Surrogate-model predictions

According to ML-HSE06, the sodium–lithium complex (Na_i–Li_i) in 4H-SiC has an E_b for Fermi level in the middle of the gap (positive means attraction) of -0.16 eV.

At the ML-HSE06 level, the titanium–oxygen complex (Ti_C–O_C) in cubic diamond (C) shows an E_b for Fermi level at the valence band maximum (positive means attraction) of 2.83 eV.

According to ML-predicted HSE06, the manganese–sodium complex (Mn_i–Na_Hf) in ferroelectric orthorhombic HfO2 has an E_b for neutral pair from neutral constituents (positive means attraction) of 7.36 eV.

According to surrogate HSE06, the beryllium–yttrium complex (Be_i–Y_Ga) in GaN has an E_b for Fermi level at the valence band maximum (positive means attraction) of 0.37 eV.

According to estimated HSE06, the zirconium–niobium complex (Zr_Al–Nb_Al) in α-Al2O3 has an E_b for Nb_Al[2-] + Zr_Al[1-] -> (Nb_Al-Zr_Al)[3-] (positive means attraction) of 1.41 eV.

According to ML-HSE06, the manganese–yttrium complex (Mn_i–Y_Al) in AlN has an E_b for Fermi level at the valence band maximum (positive means attraction) of 0.08 eV.

According to ML-predicted HSE06, the beryllium–aluminum complex (Be_In–Al_In) in bixbyite In2O3 has an E_b for Fermi level at the conduction band minimum (positive means attraction) of -0.04 eV.

At the ML-predicted HSE06 level, the lithium–iron complex (Li_Zn–Fe_Zn) in ZnO shows an E_b for neutral pair from neutral constituents (positive means attraction) of 2.25 eV.

At the surrogate HSE06 level, the vacancy–tin complex (Vac_Si–Sn_Si) in low quartz (SiO2) shows an E_b for Sn_Si[0] + Vac_Si[4-] -> (Sn_Si-Vac_Si)[4-] (positive means attraction) of 1.31 eV.

At the surrogate HSE06 level, the fluorine–carbon complex (F_i–C_Zr) in baddeleyite (ZrO2) shows an E_b for C_Zr[1+] + F_i[1+] -> (C_Zr-F_i)[2+] (positive means attraction) of 1.05 eV.

According to ML-estimated HSE06, the scandium–iodine complex (Sc_Sn–I_O) in α-SnO has an E_b for I_O[1+] + Sc_Sn[1-] -> (I_O-Sc_Sn)[0] (positive means attraction) of 0.59 eV.

According to ML-predicted HSE06, the tantalum–magnesium complex (Ta_Ga–Mg_In) in InGaZnO4 [P2/m, #10] (chemically ordered alloy) has an E_b for Mg_In[1-] + Ta_Ga[2+] -> (Mg_In-Ta_Ga)[1+] (positive means attraction) of 0.7 eV.

According to ML-predicted HSE06, the strontium–tin complex (Sr_Ge–Sn_Ge) in quartz-type GeO2 has an E_b for neutral pair from neutral constituents (positive means attraction) of 0.52 eV.

At the estimated HSE06 level, the tellurium–palladium complex (Te_Si–Pd_Si) in Si shows an E_b for Pd_Si[1-] + Te_Si[1+] -> (Pd_Si-Te_Si)[0] (positive means attraction) of 1.5 eV.

At the ML-HSE06 level, the tantalum–barium complex (Ta_Hf–Ba_Zr) in HfZrO4 [Pc, #7] (chemically ordered alloy) shows an E_b for Fermi level at the host's own trapped hole's level (positive means attraction) of 0.04 eV.

According to surrogate HSE06, the zinc–carbon complex (Zn_La–C_La) in hexagonal La2O3 has an E_b for C_La[1+] + Zn_La[1+] -> (C_La-Zn_La)[2+] (positive means attraction) of 1.09 eV.

According to ML-HSE06, the lanthanum–carbon complex (La_B–C_B) in h-BN has an E_b for neutral pair from neutral constituents (positive means attraction) of 0.92 eV.

At the surrogate HSE06 level, the arsenic–aluminum complex (As_O–Al_Ga) in β-Ga2O3 shows an E_b for Fermi level at the conduction band minimum (positive means attraction) of -0.18 eV.

At the estimated HSE06 level, the tellurium–magnesium complex (Te_N–Mg_Si) in β-Si3N4 shows an E_b for Fermi level at the valence band maximum (positive means attraction) of 4.8 eV.

At the ML-HSE06 level, the boron–aluminum complex (B_Ge–Al_Ge) in zinc-blende SiGe [F-43m, #216] (chemically ordered alloy) shows an E_b for Al_Ge[1-] + B_Ge[1-] -> (Al_Ge-B_Ge)[2-] (positive means attraction) of -0.27 eV.

According to estimated HSE06, the tungsten–tantalum complex (W_Cd–Ta_Cd) in CdTe has an E_b for Fermi level at the valence band maximum (positive means attraction) of -0.46 eV.

According to ML-estimated HSE06, the zirconium–sulfur complex (Zr_In–S_P) in InP has an E_b for S_P[1+] + Zr_In[1+] + 2 e⁻ -> (S_P-Zr_In)[0] (positive means attraction) of -0.3 eV.

According to ML-estimated HSE06, the sodium–iodine complex (Na_Mo–I_S) in molybdenite (MoS2) [P6_3/mmc, #194] has an E_b for Fermi level at the valence band maximum (positive means attraction) of 1.05 eV.

According to ML-HSE06, the bromine–barium complex (Br_Se–Ba_W) in 2H-WSe2 [P6_3/mmc, #194] has an E_b for neutral pair from neutral constituents (positive means attraction) of 1.89 eV.